# Properties predicted by machine learning for possibly hypothetical materials (not simulated directly)

tetragonal La$_{3}$TeSNO (P4/mmm, No. 123) was studied in ML-HSE06, where its predicted band-gap energy equals 1.6 eV.
orthorhombic Sr-Pt-Al compound Sr$_{2}$Pt$_{3}$Al$_{9}$ (Cmcm, No. 63) was studied in ML-r2SCAN, where its shear modulus μ equals 75 GPa.
Within ML-r²SCAN+rVV10, 1L α-In$_{2}$Se$_{3}$ (octahedral In down) in contact with 1T-TaSe$_{2}$ is found to have a W$_{ad}$ (unrelaxed) of 0.3 J/m2.
Within ML-r2SCAN, Ag3Ga3Al (Ia-3d) is found to have a bulk modulus of 81 GPa.
rhombohedral CaBiF$_{6}$ (calcium bismuth fluoride) (R-3, No. 148) was studied in ML-r²SCAN and HSE06, where its ε$_{∞}$ equals 2.3.
Within ML-r²SCAN+rVV10 on a learned potential's paths, Zn migration by the vacancy mechanism in ZnTe (F-43m) (charge: 2, path: the easiest) is found to have a diffusion barrier of 1.3 eV.
glassy Ba–Hf–Si–Al–O (16.6 at.% Ba, 13.4 at.% Hf, 5.9 at.% Si, 3.6 at.% Al and 60.6 at.% O) was studied in ML-r²SCAN with HSE06's shift (remark: a learned potential made the glass; this method failed a lab check), where its predicted optical gap E$_{opt}$ from Tauc extrapolation equals 5.5 eV.
Within ML-r²SCAN+U, Pt2As2O7 (R3m) is found to have an electron band mass of 1.0 m_0.
A dilute La impurity in body-centered cubic V was studied in ML-r2SCAN, where its heat of solution ΔH$_{sol}$ from the pure element equals 3.4 eV.
Within ML-r²SCAN+rVV10 with HSE06 band edges, TiAl(001) deposited on NdAlO$_{3}$(10-11) (remark: this method failed a lab check; 4f levels left out) is found to have a barrier height Φ$_{Bn}$ of 1.4 eV.
Within ML-r²SCAN+rVV10, orthorhombic RbAsSeS$_{5}$ (Pmn2$_{1}$, No. 31) is found to have a hole effective mass m$_{h}$* of 2.9 m_0.
Within ML-r2SCAN, triclinic Co$_{2}$Ta$_{2}$O$_{7}$ (cobalt tantalum oxide) (P-1, No. 2) (at 300 kelvin) is found to have an isotopically pure lattice thermal conductivity of 4 W/(m·K).